Machine-learning estimates, not calculations

Crystal & Functional & Remark & Ideal work of separation (W$_{sep}$) [J/m^2] \\
\hline
trichromium silicide (111) (Pm$\bar{3}$n)/bismuth iridate (111) (Fd$\bar{3}$m) junction & estimated r2SCAN+rVV10 & - & 4.1 \\
Fm-3m ZrC(100) on P63/mmc C(0001) & estimated r2SCAN+rVV10 & - & 0.4 \\
chromium aluminum carbide (0001) (P6$_{3}$/mmc)/Co$_{2}$FeAl(110) (Fm$\bar{3}$m) junction & estimated r2SCAN+rVV10 & - & 5.3 \\
HfRu(111) (Pm$\bar{3}$m)/zirconia(111) (Fm$\bar{3}$m) junction & estimated r2SCAN+rVV10 & this method failed a lab check: work of separation & 2.1 \\
titanium ditelluride (0001) (P$\bar{3}$m1)/CoGa(110) (Pm$\bar{3}$m) junction & estimated r2SCAN+rVV10 & - & 0.8 \\
YPd$_{3}$(100) (Pm$\bar{3}$m)/gallium arsenide (110) (F$\bar{4}$3m) junction & estimated r2SCAN+rVV10 & this method failed a lab check: work of separation & 2.2 \\
Ibam Ba2ZnSb2(010) on P-421m BaSe3(100) & estimated r2SCAN+rVV10 & - & 0.7 \\
titanium monosilicide (001) (Pnma)/RbLaO$_{2}$(0001) (R$\bar{3}$m) junction & estimated r2SCAN+rVV10 & this method failed a lab check: work of separation & 0.5 \\
cobalt monosilicide (100) (P2$_{1}$3)/platinum manganese (001) (P4/mmm) junction & estimated r2SCAN+rVV10 & - & 3.6 \\
tungsten mononitride (10$\bar{1}$2) (P$\bar{6}$m2)/antimony trisulfide (100) (Pnma) junction & estimated r2SCAN+rVV10 & this method failed a lab check: work of separation & 2.4 \\
Sr$_{3}$BiN(110) (Pm$\bar{3}$m)/CuBSe$_{2}$(101) (I$\bar{4}$2d) junction & estimated r2SCAN+rVV10 & - & 1.5 \\
AuSn(10$\bar{1}$0) (P6$_{3}$/mmc)/cesium dichloroiodide (01$\bar{1}$2) (R$\bar{3}$m) junction & estimated r2SCAN+rVV10 & this method failed a lab check: work of separation & 0.6 \\
zinc orthostannate (010) (Imma) [spinel (110)]/chromium sulfide bromide (001) (Pmmn) junction & estimated r2SCAN+rVV10 & - & 0.3 \\
aluminum(111) (Fm$\bar{3}$m)/Ba$_{2}$OTe(001) (P4/nmm) junction & estimated r2SCAN+rVV10 & this method failed a lab check: work of separation & 0.5 \\
gallium antimonide (110) (F$\bar{4}$3m)/RbTbS$_{2}$(10$\bar{1}$4) (R$\bar{3}$m) junction & estimated r2SCAN+rVV10 & - & 0.4 \\
Zr$_{2}$InN(10$\bar{1}$0) (P6$_{3}$/mmc)/LuPd(110) (Pm$\bar{3}$m) junction & estimated r2SCAN+rVV10 & - & 2 \\